ML estimates for materials that may not exist:

[ML-r2SCAN+rVV10] tetragonal CuInSe₂ (110) covered by body-centered cubic Ta (110) (remark: this method failed a lab check): interfacial work of separation = 2.64 J/m^2
[ML-r2SCAN with HSE06 band edges] NaSb(SO₄)₂ (space group C2/m), N at the O position (N_O) (remark: further charges may be stable): (0/-1) thermodynamic transition level above the valence band edge = 1.40 eV